Surrogate-model predictions

compound	symmetry	system	method	result
4H-carborundum	P6$_3$mc	$\mathrm{Co_{Si}}$–$\mathrm{Sb_{Si}}$ center	ML-HSE06 hybrid DFT	complex binding energy for neutral pair from neutral constituents (positive if bound) 2.42 eV
wurtzite gallium mononitride	P6$_3$mc	$\mathrm{C_{Ga}}$–$\mathrm{Ti_{Ga}}$ center	ML-estimated HSE06 hybrid DFT	complex binding energy for neutral pair from neutral constituents (positive if bound) 0.64 eV
diamond cubic Si	Fd-3m	vacancy of Si next to interstitial Cr	ML-estimated HSE06 hybrid DFT	complex binding energy for $\mathrm{V_{Si}}^{×}$ + $\mathrm{Cr_{i}}^{•}$ → ($\mathrm{V_{Si}}$-$\mathrm{Cr_{i}}$)$^{•}$ (positive if bound) 2 eV
sapphire (aluminum(III) oxide)	-	$\mathrm{Cd_{Al}}$–$\mathrm{Hf_{Al}}$ center	ML-predicted HSE06 hybrid DFT	complex binding energy for $\mathrm{Cd_{Al}}$′ + $\mathrm{Hf_{Al}}$′ → ($\mathrm{Cd_{Al}}$-$\mathrm{Hf_{Al}}$)′′ (positive if bound) 0.04 eV
monoclinic hafnium(IV) oxide	P2$_1$/c	$\mathrm{N_{i}}$–$\mathrm{N_{i}}$ center	ML-estimated HSE06 hybrid DFT	complex binding energy for $\mathrm{N_{i}}^{••}$ + $\mathrm{N_{i}}^{••}$ → ($\mathrm{N_{i}}$-$\mathrm{N_{i}}$)$^{••••}$ (positive if bound) -0.1 eV
rutile tin(IV) oxide	P4$_2$/mnm	$\mathrm{Ca_{Sn}}$–$\mathrm{N_{O}}$ center	estimated HSE06 hybrid DFT	complex binding energy for E$_F$ at the CBM (positive if bound) -0.5 eV
h-boron nitride	P6$_3$/mmc	$\mathrm{F_{N}}$–$\mathrm{Mo_{B}}$ center	ML-estimated HSE06 hybrid DFT	complex binding energy for $\mathrm{F_{N}}^{×}$ + $\mathrm{Mo_{B}}^{•}$ → ($\mathrm{F_{N}}$-$\mathrm{Mo_{B}}$)$^{•}$ (positive if bound) 3.21 eV
α-quartz germanium(IV) oxide	-	$\mathrm{Ba_{Ge}}$–$\mathrm{Li_{i}}$ center	estimated HSE06 hybrid DFT	complex binding energy for $\mathrm{Ba_{Ge}}$′ + $\mathrm{Li_{i}}^{•}$ → ($\mathrm{Ba_{Ge}}$-$\mathrm{Li_{i}}$)$^{×}$ (positive if bound) 1.67 eV
beta-gallium sesquioxide	-	$\mathrm{V_{Ga}}$–$\mathrm{V_{Ga}}$ center	ML-estimated HSE06 hybrid DFT	complex binding energy for $\mathrm{V_{Ga}}$′ + $\mathrm{V_{Ga}}^{•}$ → ($\mathrm{V_{Ga}}$-$\mathrm{V_{Ga}}$)$^{×}$ (positive if bound) 1.35 eV
β-trisilicon tetranitride	-	$\mathrm{Sn_{Si}}$–$\mathrm{H_{i}}$ center	ML-HSE06 hybrid DFT	complex binding energy for E$_F$ at the CBM (positive if bound) -0.71 eV
wurtzite aluminium nitride	P6$_3$mc	$\mathrm{P_{Al}}$–$\mathrm{O_{i}}$ center	ML-predicted HSE06 hybrid DFT	complex binding energy for neutral pair from neutral constituents (positive if bound) 4.54 eV
cubic diamond (carbon)	-	$\mathrm{Mg_{C}}$–$\mathrm{O_{i}}$ center	surrogate HSE06 hybrid DFT	complex binding energy for E$_F$ at midgap (positive if bound) 3.45 eV